Properties predicted by machine learning (not simulated directly):

| Crystal | Functional | Remark | n-SBH [eV] |
|---|---|---|---|
| MoSSe monolayer (S side down) supported on Al(110) | ML-r2SCAN+rVV10 with HSE06 band edges | this method failed a lab check | 0.27 |
| monolayer GaSe on Ag(100) | ML-r2SCAN+rVV10 with HSE06 band edges | this method failed a lab check | 0.60 |
| monolayer Sb2Te3 on TaSe2 | ML-r2SCAN+rVV10 with HSE06 band edges | this method failed a lab check | 0.56 |
| GaS monolayer supported on Zn(0001) | ML-r2SCAN+rVV10 with HSE06 band edges | this method failed a lab check | 0.64 |
| BiOCl monolayer supported on Os(10-10) | ML-r2SCAN+rVV10 with HSE06 band edges | this method failed a lab check | -0.22 |
| MoSSe monolayer (S side down) supported on Cu3Au(111) | ML-r2SCAN+rVV10 with HSE06 band edges | this method failed a lab check | 0.39 |
| monolayer SnS2 on TiN(110) | ML-r2SCAN+rVV10 with HSE06 band edges | this method failed a lab check | 0.42 |
| ZrNCl monolayer supported on Cu(111) | ML-r2SCAN+rVV10 with HSE06 band edges | this method failed a lab check | 0.20 |
| BiOI monolayer supported on Sn(101) | ML-r2SCAN+rVV10 with HSE06 band edges | this method failed a lab check | -0.37 |
| GaTe monolayer supported on In(101) | ML-r2SCAN+rVV10 with HSE06 band edges | this method failed a lab check | 0.41 |
| SnS monolayer supported on Mo(110) | ML-r2SCAN+rVV10 with HSE06 band edges | this method failed a lab check | 0.88 |
| PdSe2 monolayer supported on Ru(11-20) | ML-r2SCAN+rVV10 with HSE06 band edges | this method failed a lab check | 1.23 |